* AuInAs4 [C2/m]: ML-r2SCAN+rVV10 predicted band gap with SOC 0.00 eV
* Zr₅Sn₂ [C2/c]: ML-r²SCAN Fermi velocity vF (rms) 1.91 ×10⁵ m/s